Surrogate-model predictions

When interstitial Bi diffusion in Al2O3 in R-3c (corundum, charge +3) is calculated with ML-predicted HSE06, the kinetic barrier to long-range diffusion is 2.93 eV. We ran ML-HSE06 on mobile interstitial N with charge -2 in AlAs in F-43m (zinc-blende) and found that its migration barrier is 1.67 eV. When vacancy-assisted S on Te sites (with V_Te) in charge state -2 in ZnTe (zinc-blende) is calculated with surrogate r2SCAN, the long-range migration barrier is 2.25 eV. When Te interstitial [+2] in ZnO (wurtzite) is calculated with estimated r2SCAN, the hopping barrier for long-range diffusion is 0.79 eV. We ran surrogate HSE06 on vacancy-mediated Sn diffusion in ZnSe in F-43m (zinc-blende, on Zn's site, paired with a vacancy of Zn, charge 0) and found that its activation energy for migration is 1.66 eV. When Ta migration by the interstitial mechanism in CaF2 in Fm-3m (fluorite-type, charge +3) is calculated with surrogate r2SCAN, the migration energy is 2.16 eV. When C_Zr + V_Zr complex in the -4 charge state in ZrO2 (tetragonal) is calculated with ML-estimated r2SCAN, the diffusion barrier is 3.11 eV. We ran ML-r2SCAN on Lu atom at an interstitial site in the +1 charge state in InP in F-43m (zinc-blende) and found that its long-range migration barrier is 1.26 eV.